Estimates from a network trained on simulations for materials that may not exist (not calculations).

RbLiSCl6 (P312) was studied in ML-r2SCAN+rVV10, where its effective mass of electrons equals 3 m₀.
Within ML-r2SCAN meta-GGA, a neutral B vacancy in SrRh3B2 (P6/mmm) (B-rich) is found to have a formation energy E_f of 1.1 eV.
Ba3Al2Ge3 (Pnma, no. 62) was studied in ML-r2SCAN meta-GGA, where its bulk elastic modulus equals 36 GPa.
TiPd3Au (P-1, no. 2) was studied in ML-r2SCAN meta-GGA, where its estimated Eg equals 0.0 eV.
Within ML-r2SCAN+rVV10, ZrC(100)/monolayer PtS2 is found to have an unrelaxed W_sep of 0.8 J/m^2.
amorphous Ti59Al41 oxide was studied in ML-r2SCAN+rVV10 (remark: a learned potential made the glass), where its Young's modulus (Y) equals 140 GPa.
Within ML-HSE06 hybrid DFT, C8H8S4 (P21/c) is found to have an estimated Eg of 3.4 eV.
Rb2LiCl3 (P-4, no. 81) was studied in ML-r2SCAN and r2SCAN+rVV10, where its optical permittivity ε_opt equals 2.4.